- MoNi4 in I4/m, neutral v_Mo center, Mo-rich growth conditions: ML-DFT (r2SCAN) defect formation energy 2.68 eV
- Yb2CdGe2 in P4/mbm, neutral v_Yb center, Yb-rich growth conditions: ML-DFT (r2SCAN) defect formation energy 3.05 eV
- Ba4ZrO6 in I4/mmm, neutral v_O center, O-rich growth conditions: ML-DFT (r2SCAN) defect formation energy 6.30 eV
- Th2Zn6Ge3 in P-62m, neutral v_Zn center, Zn-rich growth conditions: ML-DFT (r2SCAN) defect formation energy 0.27 eV
- Mg3Ga4O9 in C2/m, neutral v_Ga center, Ga-rich growth conditions: ML-DFT (r2SCAN) defect formation energy 9.11 eV
- ZrTiC in P3m1, neutral v_C center, C-rich growth conditions: ML-DFT (r2SCAN) defect formation energy 2.92 eV
- Ba2Sb15O32 in R-3, neutral O vacancy, O-rich: ML-DFT (r2SCAN) defect formation energy 1.21 eV
- MoCrAs in P-62m, neutral As vacancy, As-rich: ML-DFT (r2SCAN) defect formation energy 2.11 eV
- Ni2HfO5 in P-1, neutral v_O center, O-rich growth conditions: ML-r²SCAN+U defect formation energy 1.64 eV
- Li3VSe4 in P-43m, neutral Va_Li center, Li-rich growth conditions: ML-DFT (r2SCAN) defect formation energy 3.11 eV
- Ba4Zn2Hg5Te6Se5 in I-4m2, neutral v_Ba center, Ba-rich growth conditions: ML-r²SCAN+rVV10 defect formation energy 6.04 eV
- CaV3As4 in P-3m1, neutral As vacancy, As-rich: ML-DFT (r2SCAN) defect formation energy 2.67 eV
- FeAsP in P2/m, neutral v_Fe center, Fe-rich growth conditions: ML-DFT (r2SCAN) defect formation energy 2.73 eV
- Ta5SiMoC4 in I41/a, neutral Si vacancy, Si-rich: ML-DFT (r2SCAN) defect formation energy 1.42 eV
- RhHo7Ga6 in R3m, neutral v_Ho center, Ho-rich growth conditions: ML-DFT (r2SCAN) defect formation energy 1.88 eV
- KSn2Cl5 in I4/mcm, neutral v_Cl center, Cl-rich growth conditions: ML-r²SCAN+rVV10 defect formation energy 3.27 eV
- C16H14CuO6 in P2_1/c, neutral v_H center, H-rich growth conditions: ML-DFT (r2SCAN) defect formation energy 1.99 eV
- Au2AlGa in P2_1/m, neutral v_Al center, Al-rich growth conditions: ML-DFT (r2SCAN) defect formation energy 1.05 eV
- LaLi2Ag10 in P1, neutral v_Ag center, Ag-rich growth conditions: ML-DFT (r2SCAN) defect formation energy 0.62 eV
- Sr21Gd2O24 in P2/m, neutral O vacancy, O-rich: ML-DFT (r2SCAN) defect formation energy 6.73 eV
- InGa31O48 in P1, neutral v_O center, O-rich growth conditions: ML-DFT (r2SCAN) defect formation energy 4.46 eV
- VNiGe in Pnma, neutral Va_Ge center, Ge-rich growth conditions: ML-DFT (r2SCAN) defect formation energy 3.08 eV
- Cs3Rb3Ac4Tl2O12 in I-4, neutral v_O center, O-rich growth conditions: ML-DFT (r2SCAN) defect formation energy 2.25 eV
- CuMnGaS3 in I-42d, neutral Cu vacancy, Cu-rich: ML-DFT (r2SCAN) defect formation energy 0.79 eV